# ML estimates for materials that may not exist (not first-principles results)

formula	symmetry	system	theory	remark	result
FeMnCo2S4	I-4	(100) surface plane, from the bulk band edges	ML-r2SCAN	-	VBM depth below vacuum 5.88 eV
Ni (001) coating on Ta2C (01−11) (anti-CdI2 type)	-	-	ML-r²SCAN+rVV10	this method failed a lab check	interfacial cleavage energy 4.52 J/m²
InGaSb (In content 6.25%)–InAsSb (Sb content 25%) heterointerface, pseudomorphic on GaSb(110)	-	-	ML-HSE06+SOC	this method failed a lab check	ΔEc (InAs0.75Sb0.25 relative to In0.0625Ga0.9375Sb) -0.77 eV
GaIn2Au	R3m	-	ML-r2SCAN	-	intraband plasma frequency 7.80 eV
ZnTe	P63mc	interstitial hydrogen (H_i), in the growth that favours it most	ML-r²SCAN+rVV10 with HSE06 band edges	further charges may be stable	defect formation energy with EF halfway between the VBM and CBM 2.06 eV
Ba3Sc2TeO9	P63mc	neutral Sc vacancy, Sc-rich	ML-r2SCAN	-	defect formation enthalpy ΔHf 13.39 eV
Ga3Pt5	Cmmm	-	ML-r2SCAN	-	intraband plasma frequency 4.24 eV
amorphous Se57Ga43 oxide	-	-	an ML model of a learned potential	-	density (d) 3.72 g cm⁻³
Hf5HN4	R-3m	(0001) surface plane	ML-r2SCAN	-	work function Φ 4.09 eV
MgPb3S4	P4/mmm	-	ML-r2SCAN	without LO-TO splitting	maximum zone-center phonon frequency (no LO-TO splitting) 241 cm^-1
Ga4Al3Ge2As2	Immm	-	ML-r2SCAN	-	formation enthalpy -0.10 eV atom⁻¹
CoK2Sb	Cmcm	-	ML-HSEsol	-	ε∞ 6.64
a-In30.2Al5.1Si3.9O60.8	-	-	ML-r2SCAN	a learned potential made the glass	zero-frequency dielectric constant 14.0
Ru3Nb in contact with a-ZrO2	-	-	ML-r2SCAN	a learned potential made the glass; this method failed a lab check	Φm,eff 4.29 eV
AlZnPSe	R3m	carbon incorporated on the selenium sublattice (C_Se)	ML-r²SCAN with HSE06 band edges	further charges may be stable	acceptor ionization energy (0/−) 0.28 eV
OsTa2B2	Pnnm	(110) surface plane	ML-r2SCAN	-	work function Φ 4.35 eV
CuB2O4	P42/mnm	-	ML-r²SCAN+U	-	elastic shear modulus 109 GPa
amorphous Ge18Sb28Te54	-	-	an ML model of a learned potential	-	density (d) 5.85 g cm⁻³
AgPd5P	P4/mmm	neutral Ag vacancy, Ag-rich	ML-r2SCAN	-	defect formation enthalpy ΔHf 1.36 eV
a-Al35.9La8.4O34N21.7	-	-	ML-r2SCAN	a learned potential made the glass	energy of formation (E_form) -2.45 eV atom⁻¹
Pt (111) coating on BaWO4 (001) (scheelite type)	-	-	ML-r²SCAN+rVV10 with HSE06 band edges	-	barrier height ΦBn 2.88 eV
BaSnO3–KTaO3 heterointerface, pseudomorphic on CaZr0.75Hf0.25O3(001)	-	-	an ML model of a dielectric-dependent hybrid+SOC	this method failed a lab check	ΔEc (KTaO3 relative to BaSnO3) 0.55 eV
orthorhombic As2O5 (100)/cubic SrTiO3 (110) heterostructure, lattice match 2	-	-	ML-r²SCAN+rVV10 with HSE06 band edges	-	ΔEv (As2O5 relative to SrTiO3) -1.57 eV
film of NbAu2 on Si (110), with segregated Be	-	-	ML-r²SCAN with HSE06 band edges	this method failed a lab check	barrier height ΦBn 0.59 eV